crystal, theory, remark, work of separation [J/m²]
D019 Ti3Al(0001)/tetragonal LaOF(101) interface, ML-r2SCAN+rVV10, this method failed a lab check, 1.6
hexagonal Ru(10-11)/tetragonal BaAu2O4(112) interface, ML-r2SCAN+rVV10, this method failed a lab check, 3.8
β-Co(110)/γ-KNO3(11-20) interface, ML-r2SCAN+rVV10, this method failed a lab check, 1.1
Pm-3m ScPt3(100) on R-3m RbLaSe2(10-14), ML-r2SCAN+rVV10, this method failed a lab check, 1.4